1. In5As3Se3 [Cm]: ML-HSE06 with spin-orbit coupling estimated band gap 0.79 eV
2. Ba4Sr3CaZr4Sn4O24 [R-3m]: ML-HSE estimated band gap 5.37 eV
3. LaGe3N5 [P212121]: ML-HSE estimated band gap 3.91 eV
4. MnZrO4 [Cmmm]: ML-HSE estimated band gap 2.21 eV
5. CsIrCl6 [R-3m]: ML-HSE estimated band gap 0.77 eV
6. C13H15NO6 [P-1]: ML-HSE estimated band gap 3.54 eV
7. Pb3CdI8 [P3m1]: ML-HSE estimated band gap 2.83 eV
8. CaLaThCu3Sb5 [R3]: ML-HSE estimated band gap 0.23 eV
9. Al4GeO8 [P-4m2]: ML-HSE estimated band gap 5.70 eV
10. La2(XeF2)5(AsF6)6 [P4mm]: ML-HSE estimated band gap 4.86 eV
11. LuBi8O13F [P1]: ML-GW (G₀W₀@r²SCAN) estimated band gap 3.75 eV
12. Rb2LiSbBr6 [Fm-3m]: ML-HSE estimated band gap 3.07 eV
13. YZrO2N [Ibca]: ML-PBE0 estimated band gap 4.42 eV
14. Rb5TlSe4 [Pmmn]: ML-HSE estimated band gap 2.15 eV
15. Ag2Au2Ge [Pm-3m]: ML-HSE estimated band gap 0.00 eV
16. Mg4Si6O6N6Se [P-43m]: ML-HSE estimated band gap 5.13 eV
17. Al72PoO71P24 [Cm]: ML-HSE estimated band gap 2.73 eV
18. FrAuPo [Pmma]: ML-HSE estimated band gap 1.54 eV
19. KBa3TaO6 [R-3c]: ML-HSE estimated band gap 4.96 eV
20. BiCo2GaO6 [P2_1/m]: ML-HSE estimated band gap 2.51 eV
21. Na3TlBi2Sb4Te3Se9 [P-1]: ML-DD-r²SCANH with spin-orbit coupling estimated band gap 0.90 eV
22. Zr7V(P2S7)8 [P-1]: ML-PBE0 estimated band gap 2.62 eV
23. Ag2CaF4 [I422]: ML-HSE estimated band gap 3.11 eV
24. In2Sn2SeO [Imm2]: ML-HSE06+D3 estimated band gap 0.00 eV